Estimates, from a fitted model

For each compound: ML-estimated band gap E_g [eV]; ML-estimated Debye temperature [K]; ML-estimated formation enthalpy [eV/atom]; ML-estimated volume per atom [Å³]
Tb2RbKS4 = 3.66 277 -2.14 26.7
Cs2AgBiBr1.9I4.1 = 2.01 122 -1.06 41.0
AlGeTe4Ag = 0.95 185 -0.29 30.0
orthorhombic HgBaSiSe4 (Ama2) = 2.73 173 -1.06 29.0
Te8H5Au = 0.83 143 0.03 23.7
Eu2NI = 1.38 203 -1.51 26.7
Al0.12Cd0.55Sb0.45Te0.88 = 0.96 163 -0.35 31.6
Pb0.97Ba0.03SO3 = 4.06 238 -1.42 14.95
cubic Cu6.85Pd0.15GeSe5I (F-43m) = 1.32 220 -0.27 20.1
FePSe = 0.29 583 -0.43 14.65
Fe0.96Mn0.04S = 0.83 304 -0.53 15.93
Ba2CoH2Se2O2 = 2.09 219 -1.68 18.55
Al1.96Ga0.04O3 = 8.54 994 -3.46 8.64
In2CuCs4Cl12 = 2.44 151 -1.74 30.0
La2.97Tb0.03Ag0.82SnS7 (P63) = 2.42 264 -1.76 23.8
ordered Ba0.5Ca1.5Ge = 1.01 260 -0.67 30.6
orthorhombic VMgNaO4 (Cmcm) = 3.50 551 -2.63 11.92
Dy4TiTe3.9S0.1O4 (C2/m) = 0.13 229 -2.65 21.3
Ba2CeRuO6 (Fm-3m) = 1.31 357 -2.79 14.92
Se0.7Si0.3O2 = 5.58 384 -1.50 13.02
CsCaSb (P4/nmm) = 1.69 155 -0.95 41.9
LiSrSbSe3 = 1.58 208 -1.21 26.2
Eu3WI3O6 = 2.05 221 -2.61 20.0
SnTl2BeTe4 = 0.71 138 -0.33 30.2
Zn0.55S0.3Sc0.45P0.7 = 1.17 376 -1.16 18.75
TiW2O6 (C2/c) = 0.50 495 -2.44 10.93
YbBi2S4 = 0.93 193 -0.93 24.8
Sr3PN = 1.31 325 -1.03 25.3
PtBiCuSe3 = 0.55 178 -0.36 22.6
F2 = 6.13 157 -0.22 15.15
PrPt3S4 = 0.90 249 -0.98 18.94
Pd3AlO6 = 0.86 469 -1.23 10.52